# Estimates from a network trained on simulations for known or invented materials (not simulated directly)

When the interface between Lu0.6Y0.4O1.29N0.14 and GaN is calculated with ML-r2SCAN with hybrid band edges (remark: a learned potential made the glass; this method failed a lab check), the electron barrier height is 1.25 eV.
When the interface between Hf0.6Al0.4O1.1N0.47 and InAs is calculated with ML-r2SCAN with hybrid band edges (remark: a learned potential made the glass; this method failed a lab check), the electron barrier height is 2.91 eV.
When the interface between Hf0.6Ga0.4O1.1N0.47 and 4H-SiC is calculated with ML-r2SCAN with hybrid band edges (remark: a learned potential made the glass; this method failed a lab check), the electron barrier height is 0.10 eV.
We ran ML-r2SCAN with hybrid band edges on the interface between Ge0.5Nb0.5O1.93N0.21 and Si3Ge (remark: a learned potential made the glass; this method failed a lab check) and found that its electron barrier height is 0.64 eV.
We ran ML-r2SCAN with hybrid band edges on amorphous Ba0.6La0.4O1.2 on monolayer MoS2 (remark: a learned potential made the glass; this method failed a lab check) and found that its electron barrier height is 3.12 eV.
We ran ML-r2SCAN with hybrid band edges on the interface between Si0.8Ho0.2O1.9 and GaN (remark: a learned potential made the glass; this method failed a lab check; 4f levels left out) and found that its electron barrier height is 3.54 eV.
We ran ML-r2SCAN with hybrid band edges on the interface between Hf0.9Be0.1O1.9 and InSb (remark: a learned potential made the glass; this method failed a lab check) and found that its electron barrier height is 3.31 eV.
When amorphous Sm0.8Ta0.2O1.7 on 4H-SiC is calculated with ML-r2SCAN with hybrid band edges (remark: a learned potential made the glass; this method failed a lab check; 4f levels left out), the electron barrier height is 0.06 eV.
We ran ML-r2SCAN with hybrid band edges on the interface between Ca0.5P0.5O1.5N0.17 and Si (remark: a learned potential made the glass; this method failed a lab check) and found that its electron barrier height is 2.85 eV.
When amorphous Al1O0.6N0.6 on Ga2AsP is calculated with ML-r2SCAN with hybrid band edges (remark: a learned potential made the glass; this method failed a lab check), the electron barrier height is 1.20 eV.
When the interface between La0.9Be0.1O1.24N0.14 and GaN is calculated with ML-r2SCAN with hybrid band edges (remark: a learned potential made the glass; this method failed a lab check), the electron barrier height is 1.26 eV.
We ran ML-r2SCAN with hybrid band edges on the interface between La0.7Sc0.3O1.09N0.27 and Ge (remark: a learned potential made the glass; this method failed a lab check) and found that its electron barrier height is 1.98 eV.
When amorphous Ti0.6Ta0.4O2.2 on 4H-SiC is calculated with ML-r2SCAN with hybrid band edges (remark: a learned potential made the glass; this method failed a lab check), the electron barrier height is -0.11 eV.
We ran ML-r2SCAN with hybrid band edges on amorphous Hf0.7Ga0.3O1.59N0.18 on monolayer WS2 (remark: a learned potential made the glass; this method failed a lab check) and found that its electron barrier height is 1.53 eV.
When the interface between Si0.7Zr0.3O2 and Ge is calculated with ML-r2SCAN with hybrid band edges (remark: a learned potential made the glass; this method failed a lab check), the electron barrier height is 3.67 eV.
When amorphous Tb0.6Ti0.4O1.7 on GaN is calculated with ML-r2SCAN with hybrid band edges (remark: a learned potential made the glass; this method failed a lab check; 4f levels left out), the electron barrier height is 1.23 eV.
When the interface between Sn0.6In0.4O0.72N0.72 and MoS2 monolayer is calculated with ML-r2SCAN with hybrid band edges (remark: a learned potential made the glass; this method failed a lab check), the electron barrier height is -0.64 eV.
When the interface between B0.7Ga0.3O1.29N0.14 and Si is calculated with ML-r2SCAN with hybrid band edges (remark: a learned potential made the glass; this method failed a lab check), the electron barrier height is 1.82 eV.
When the interface between Ta0.6Pr0.4Te2.1 and 4H-SiC is calculated with ML-r2SCAN with hybrid band edges (remark: a learned potential made the glass; this method failed a lab check; 4f levels left out), the electron barrier height is 0.36 eV.
When the interface between Lu0.6Nb0.4O1.9 and Ge is calculated with ML-r2SCAN with hybrid band edges (remark: a learned potential made the glass; this method failed a lab check), the electron barrier height is 1.94 eV.
We ran ML-r2SCAN with hybrid band edges on the interface between Ti0.9Hf0.1O2 and GaN (remark: a learned potential made the glass; this method failed a lab check) and found that its electron barrier height is 0.65 eV.
When the interface between Hf0.9B0.1O1.95 and InAlAs2 is calculated with ML-r2SCAN with hybrid band edges (remark: a learned potential made the glass; this method failed a lab check), the electron barrier height is 1.92 eV.
We ran ML-r2SCAN with hybrid band edges on amorphous Ca0.9Al0.1O1.05 on 4H-SiC (remark: a learned potential made the glass; this method failed a lab check) and found that its electron barrier height is -0.38 eV.
When the interface between Ta0.7La0.3O2.2 and Si is calculated with ML-r2SCAN with hybrid band edges (remark: a learned potential made the glass; this method failed a lab check), the electron barrier height is 1.07 eV.